formula & symmetry & case & theory & remark & trap level Et − Ev (+/0) [eV] \\
\hline
MoNdO4Br & P-1, no. 2 & interstitial hydrogen atom & ML-r²SCAN with HSE06 band edges & further charges may be stable; 4f levels left out & 1.92 \\